Within ML-r2SCAN+rVV10 with HSE06 band edges, monolayer SnSe2 on Mg(10-10) (remark: this method failed a lab check) is found to have a Schottky barrier Φn of 0.04 eV. Within ML-r2SCAN+rVV10 with HSE06 band edges, the aluminum(100)/1L tin disulfide junction (remark: this method failed a lab check) is found to have a Schottky barrier Φn of 0.71 eV. Within ML-r2SCAN+rVV10 with HSE06 band edges, the copper(110)/1L tin selenide junction (remark: this method failed a lab check) is found to have a Schottky barrier Φn of 0.56 eV. monolayer phosphorene on Fe(100) was studied in ML-r2SCAN+rVV10 with HSE06 band edges (remark: this method failed a lab check), where its Schottky barrier Φn equals 0.71 eV. the Td-WTe2/1L antimonene junction was studied in ML-r2SCAN+rVV10 with HSE06 band edges (remark: this method failed a lab check), where its Schottky barrier Φn equals 1.32 eV. the zirconium carbide (100)/1L gallium selenide junction was studied in ML-r2SCAN+rVV10 with HSE06 band edges (remark: this method failed a lab check), where its Schottky barrier Φn equals 0.51 eV. Within ML-r2SCAN+rVV10 with HSE06 band edges, monolayer SnSe on Co(0001) (remark: this method failed a lab check) is found to have a Schottky barrier Φn of 0.72 eV. the nickel(100)/1L zirconium diselenide junction was studied in ML-r2SCAN+rVV10 with HSE06 band edges (remark: this method failed a lab check), where its Schottky barrier Φn equals 0.32 eV. the ruthenium(11-20)/1L tin disulfide junction was studied in ML-r2SCAN+rVV10 with HSE06 band edges (remark: this method failed a lab check), where its Schottky barrier Φn equals 0.73 eV. Within ML-r2SCAN+rVV10 with HSE06 band edges, the CuZn(110)/1L WSi2N4 junction (remark: this method failed a lab check) is found to have a Schottky barrier Φn of 1.49 eV. Within ML-r2SCAN+rVV10 with HSE06 band edges, monolayer InSe on Zn(10-10) (remark: this method failed a lab check) is found to have a Schottky barrier Φn of 0.24 eV. monolayer BiOCl on Al(111) was studied in ML-r2SCAN+rVV10 with HSE06 band edges (remark: this method failed a lab check), where its Schottky barrier Φn equals -0.27 eV.